Surrogate-model predictions

With estimated r2SCAN+rVV10, we obtain for the Co2FeSi(110)/InGaZnO4(11-20) interface (remark: this method failed a lab check: work of separation) a separation work of 2.05 J/m2.
With estimated r2SCAN+rVV10, we obtain for Im-3m W(110) on Fm-3m TaC(100) a separation work of 3.92 J/m2.
With estimated r2SCAN+rVV10, we obtain for the InP(110)/SnSe(010) (Cmcm) interface a separation work of 0.42 J/m2.
Calculations on the YPt3(100)/CsF(110) interface with estimated r2SCAN+rVV10 (remark: this method failed a lab check: work of separation) yield a separation work of 0.97 J/m2.
Calculations on the RuAl(111)/MgCl2(0001) interface with estimated r2SCAN+rVV10 (remark: this method failed a lab check: work of separation) yield a separation work of 0.45 J/m2.
Calculations on the ScGe2(001)/Pd4Se(110) interface with estimated r2SCAN+rVV10 yield a separation work of 3.58 J/m2.
Calculations on Al(001) on top of PdSi(011) with estimated r2SCAN+rVV10 (remark: this method has passed no lab check, and failed one on pairs that react) yield an ideal work of separation (W_sep) of 2.25 J/m2.
With estimated r2SCAN+rVV10, we obtain for Pd(111) on PbF2(111) (fluorite structure) (remark: this method failed a lab check: a work of adhesion's change between two substrates) an ideal work of separation (W_sep) of 0.9 J/m2.
With estimated r2SCAN+rVV10, we obtain for the HfMo2(100)/InGaAs2(100) [zincblende (110)] interface (remark: this method failed a lab check: work of separation) a separation work of 3.27 J/m2.
With estimated r2SCAN+rVV10, we obtain for the WC(10-10)/CrB(010) interface a separation work of 6.56 J/m2.
Calculations on the PdCu3(111)/Cu2O(111) interface with estimated r2SCAN+rVV10 (remark: this method failed a lab check: work of separation) yield a separation work of 2.12 J/m2.
With estimated r2SCAN+rVV10, we obtain for P63/mmc Mo2GaC(0001) on Fd-3m Si(110) (remark: this method failed a lab check: work of separation) a separation work of 4.25 J/m2.
Calculations on the YPt3(110)/PrPt2(110) interface with estimated r2SCAN+rVV10 yield a separation work of 4.21 J/m2.
With estimated r2SCAN+rVV10, we obtain for P63/mcm Hf5Ge3(10-10) on Fm-3m KH(100) (remark: this method failed a lab check: work of separation) a separation work of 1.1 J/m2.
With estimated r2SCAN+rVV10, we obtain for the Ru(0001)/cubic La(100) interface a separation work of 3.62 J/m2.
With estimated r2SCAN+rVV10, we obtain for Mo(110) on top of Ta2O5(111) (remark: this method failed a lab check: a work of adhesion's change between two substrates) an ideal work of separation (W_sep) of 1.88 J/m2.
Calculations on the K(100)/La2Si2O7(011) interface with estimated r2SCAN+rVV10 (remark: this method failed a lab check: work of separation) yield a separation work of 0.89 J/m2.
With estimated r2SCAN+rVV10, we obtain for P-3m1 Sm2O2S(01-11) on F-43m BP(110) a separation work of 0.91 J/m2.
With estimated r2SCAN+rVV10, we obtain for the LiTl(110)/ZnAl2O4(110) interface (remark: this method failed a lab check: work of separation) a separation work of 1.2 J/m2.
Calculations on the PdCoO2(01-15)/MgPdF6(01-12) interface with estimated r2SCAN+rVV10 (remark: this method failed a lab check: work of separation) yield a separation work of 1.47 J/m2.
Calculations on Fm-3m ScSe(100) on P4/nmm Bi2OS2(001) with estimated r2SCAN+rVV10 (remark: this method failed a lab check: work of separation) yield a separation work of 1.11 J/m2.
Calculations on the Sn(110)/In4Sn3O12(001) interface with estimated r2SCAN+rVV10 (remark: this method failed a lab check: work of separation) yield a separation work of 1.43 J/m2.
Calculations on the Te(10-10)/La2O2Te(103) interface with estimated r2SCAN+rVV10 yield a separation work of 0.49 J/m2.
With estimated r2SCAN+rVV10, we obtain for the MnPt(101)/AlTi4N3(0001) interface a separation work of 4.57 J/m2.
Calculations on the YGe3(001)/NbAs(001) interface with estimated r2SCAN+rVV10 yield a separation work of 3.31 J/m2.
Calculations on the Ta(110)/Sc2C(01-11) interface with estimated r2SCAN+rVV10 yield a separation work of 3.25 J/m2.
Calculations on Cmmm Nb5B6(010) on I4/mmm In(001) with estimated r2SCAN+rVV10 yield a separation work of 3.34 J/m2.
With estimated r2SCAN+rVV10, we obtain for the BaZnO2(10-10)/Ca3SiO(110) interface a separation work of 1.56 J/m2.
Calculations on Be(0001) on top of ZnTiO3(0001) with estimated r2SCAN+rVV10 (remark: this method failed a lab check: a work of adhesion's change between two substrates) yield an ideal work of separation (W_sep) of 1.06 J/m2.
With estimated r2SCAN+rVV10, we obtain for Pnma TiB(101) on Fm-3m Pd(111) a separation work of 5.08 J/m2.
Calculations on Sc(0001) on top of Li2SiO3(100) with estimated r2SCAN+rVV10 (remark: this method failed a lab check: a work of adhesion's change between two substrates) yield an ideal work of separation (W_sep) of 1.12 J/m2.
Calculations on P6/mmm BaAg5(11-21) on I41/a CaZnF4(001) with estimated r2SCAN+rVV10 (remark: this method failed a lab check: work of separation) yield a separation work of 0.8 J/m2.